Ca7Si3N2 [Cmmm]
functional: ML-DFT (r2SCAN)
hyperbolic bandwidth: 0.173 eV

ZrH2 (zirconium dihydride) [No. 139]
functional: ML-DFT (r2SCAN)
hyperbolic bandwidth: 0.000 eV

Te2MgSi4 [No. 166]
functional: ML-DFT (r2SCAN)
hyperbolic bandwidth: 0.005 eV

TiRh3Ga2 [No. 123]
functional: ML-DFT (r2SCAN)
hyperbolic bandwidth: 0.000 eV

Nb5Re2 [No. 139]
functional: ML-DFT (r2SCAN)
hyperbolic bandwidth: 0.000 eV

Pd4Cu3Si [No. 139]
functional: ML-DFT (r2SCAN)
hyperbolic bandwidth: 0.000 eV

EuIr4B4 [No. 86]
functional: ML-DFT (r2SCAN)
hyperbolic bandwidth: 0.000 eV

Mg2RhAl3 [No. 166]
functional: ML-DFT (r2SCAN)
hyperbolic bandwidth: 0.000 eV

ZrPt5 [No. 65]
functional: ML-DFT (r2SCAN)
hyperbolic bandwidth: 0.000 eV

ordered Hf0.4Zr0.6Ge [No. 166]
functional: ML-DFT (r2SCAN)
hyperbolic bandwidth: 0.000 eV

CdGe2BiTe8Au4 [No. 164]
functional: ML-r2SCAN+rVV10
hyperbolic bandwidth: 0.000 eV

Ba2La2Ti5Si11Rh4 [Amm2]
functional: ML-DFT (r2SCAN)
hyperbolic bandwidth: 0.000 eV

LaIn7CoCu2 [No. 174]
functional: ML-DFT (r2SCAN)
hyperbolic bandwidth: 0.000 eV

Hf4Mg6Sc2CN2 [No. 107]
functional: ML-DFT (r2SCAN)
hyperbolic bandwidth: 0.000 eV

YNi6Sb4 [No. 187]
functional: ML-DFT (r2SCAN)
hyperbolic bandwidth: 0.000 eV

ordered Zr2Zn2In0.75Ga2.25 [No. 111]
functional: ML-DFT (r2SCAN)
hyperbolic bandwidth: 0.000 eV

Y4SbBiS2 [No. 10]
functional: ML-DFT (r2SCAN)
hyperbolic bandwidth: 0.000 eV

Sc2Ir2Ge3 [No. 63]
functional: ML-DFT (r2SCAN)
hyperbolic bandwidth: 0.000 eV

Sc11Ti14SiC14 [No. 166]
functional: ML-DFT (r2SCAN)
hyperbolic bandwidth: 0.000 eV

CaCu6Sb4 [No. 174]
functional: ML-DFT (r2SCAN)
hyperbolic bandwidth: 0.000 eV

La2Ir3AgGe4 [No. 115]
functional: ML-DFT (r2SCAN)
hyperbolic bandwidth: 0.000 eV

HfVAl [No. 194]
functional: ML-DFT (r2SCAN)
hyperbolic bandwidth: 0.000 eV

Si15BC16 [No. 156]
functional: ML-DFT (r2SCAN)
hyperbolic bandwidth: 0.087 eV

Sr12Mg3Ga4Ag3 [No. 44]
functional: ML-DFT (r2SCAN)
hyperbolic bandwidth: 0.000 eV

Pd2GaTe6 [C2/m]
functional: ML-r2SCAN+rVV10
hyperbolic bandwidth: 0.000 eV

ZrSbPd3Rh3 [No. 123]
functional: ML-DFT (r2SCAN)
hyperbolic bandwidth: 0.000 eV

CuSrS2 [R3m]
functional: ML-DFT (r2SCAN)
hyperbolic bandwidth: 0.437 eV

Mg3Al2GaAg21 [P4/nmm]
functional: ML-DFT (r2SCAN)
hyperbolic bandwidth: 0.000 eV

La2NiRh3As4 [P-4m2]
functional: ML-DFT (r2SCAN)
hyperbolic bandwidth: 0.000 eV

CsLa4N5 [No. 87]
functional: ML-r2SCAN+rVV10
hyperbolic bandwidth: 0.016 eV

LaYMgAg [P4mm]
functional: ML-DFT (r2SCAN)
hyperbolic bandwidth: 0.000 eV

Pd8ZnIn2 [No. 12]
functional: ML-DFT (r2SCAN)
hyperbolic bandwidth: 0.000 eV